Machine-learning estimates, not calculations

{"formula": "Pm-3m LaSn3(100) on Pnma PdGe(101)", "xc": "ML-predicted r2SCAN+rVV10", "work of separation W_sep [J/m^2]": 2.03}
{"formula": "orthorhombic perovskite-structured CaTiO3(100) covered by Cd(0001)", "xc": "ML-predicted r2SCAN+rVV10", "remark": "this method failed a lab check: a work of adhesion's change between two substrates", "work of separation W_sep [J/m^2]": 0.52}
{"formula": "Cmcm ZrGe2(001) on P6/mmm YB2(11-20)", "xc": "ML-predicted r2SCAN+rVV10", "work of separation W_sep [J/m^2]": 2.21}
{"formula": "P-3m1 Ta2C(0001) on Pm-3m ScPd3(111)", "xc": "ML-predicted r2SCAN+rVV10", "work of separation W_sep [J/m^2]": 4.37}